ML estimates (not calculations):

At the ML-r²SCAN level, Cs2CaTiMo4O16 (P-1) shows a modulus of rigidity (G) of 13.2 GPa.
According to ML-r²SCAN, Li4Zn3Ge2Pd3 (P-6, hexagonal) has a modulus of rigidity (G) of 32.2 GPa.
At the ML-r²SCAN level, Al4Cd2Ge4MoN12 (Pmn21) shows a modulus of rigidity (G) of 95 GPa.
According to ML-r²SCAN, Mg4ZnO4 (I4mm, tetragonal) has a modulus of rigidity (G) of 89 GPa.
At the ML-r²SCAN level, La36TaW5O72 (P-1, triclinic) shows a modulus of rigidity (G) of 51 GPa.
At the ML-r2SCAN+rVV10 level, Cd2GaAsS2 (Cmc2_1, orthorhombic) shows a modulus of rigidity (G) of 23.2 GPa.
At the ML-r²SCAN level, Sr3Sc3Nb16Al2 (P21/m) shows a modulus of rigidity (G) of 27.5 GPa.
According to ML-r²SCAN, LaPtAl (Pnma, orthorhombic) has a modulus of rigidity (G) of 30.4 GPa.
According to ML-r²SCAN, MnZn15Ge16Sb24P8 (P1, triclinic) has a modulus of rigidity (G) of 33.5 GPa.
According to ML-r2SCAN+rVV10, Gd3InTe3O12 (I-4) has a modulus of rigidity (G) of 48.1 GPa.
According to ML-r²SCAN, Rb2NaCrH6 (P21/m) has a modulus of rigidity (G) of 11.8 GPa.
According to ML-r²SCAN, PmZn2Al2 (I4/mmm) has a modulus of rigidity (G) of 60 GPa.
At the ML-r²SCAN level, Sr2PtHfO6 (C2/m, monoclinic) shows a modulus of rigidity (G) of 71 GPa.
According to ML-r²SCAN, ZnIn4Se7 (C2) has a modulus of rigidity (G) of 16.2 GPa.
According to ML-r2SCAN+rVV10, NaMgSiAgS2O2 (C2, monoclinic) has a modulus of rigidity (G) of 20.4 GPa.
At the ML-r2SCAN+rVV10 level, La4Y2Mo3O18 (P-6m2, hexagonal) shows a modulus of rigidity (G) of 50 GPa.